{"compound": "spiroffite-type Co2Te3O8", "method": "ML-r2SCAN+U", "inverse volume compressibility [GPa]": 48}
{"compound": "Y6CoBi2", "space_group": "Imm2", "method": "ML-r2SCAN+rVV10", "inverse volume compressibility [GPa]": 58}
{"compound": "Sr3Co2HfO9", "space_group": "P-3m1", "method": "ML-r2SCAN+U", "inverse volume compressibility [GPa]": 169}
{"compound": "CuAuAl2Te4", "space_group": "I-42m", "method": "ML-r2SCAN meta-GGA", "inverse volume compressibility [GPa]": 58}
{"compound": "SrCa3Ga4", "space_group": "P4/mmm", "method": "ML-r2SCAN meta-GGA", "inverse volume compressibility [GPa]": 39}
{"compound": "Ba2ZnGe", "space_group": "P2_1/m", "method": "ML-r2SCAN meta-GGA", "inverse volume compressibility [GPa]": 24}
{"compound": "Co2Pd5Pt4", "space_group": "P2/m", "method": "ML-r2SCAN meta-GGA", "inverse volume compressibility [GPa]": 210}
{"compound": "Sr3Ag2Ga7", "space_group": "R-3m", "method": "ML-r2SCAN meta-GGA", "inverse volume compressibility [GPa]": 57}
{"compound": "Ca2Ni5Al4", "space_group": "Fmmm", "method": "ML-r2SCAN meta-GGA", "inverse volume compressibility [GPa]": 96}
{"compound": "SrPdSn3", "space_group": "I4mm", "method": "ML-r2SCAN meta-GGA", "inverse volume compressibility [GPa]": 62}
{"compound": "Cu3Sn2Sb", "space_group": "P6_3/mmc", "method": "ML-r2SCAN meta-GGA", "inverse volume compressibility [GPa]": 91}
{"compound": "FeRh2Ti3(PO4)6", "space_group": "P1", "method": "ML-r2SCAN+U", "inverse volume compressibility [GPa]": 131}
{"compound": "BaMnF6", "space_group": "R-3m", "method": "ML-r2SCAN meta-GGA", "inverse volume compressibility [GPa]": 58}
{"compound": "Ni21BiB6Rh", "space_group": "P-1", "method": "ML-r2SCAN meta-GGA", "inverse volume compressibility [GPa]": 220}
{"compound": "LaY7Al8Cu16", "space_group": "R3", "method": "ML-r2SCAN meta-GGA", "inverse volume compressibility [GPa]": 96}
{"compound": "CoNiSi", "space_group": "Amm2", "method": "ML-r2SCAN meta-GGA", "inverse volume compressibility [GPa]": 210}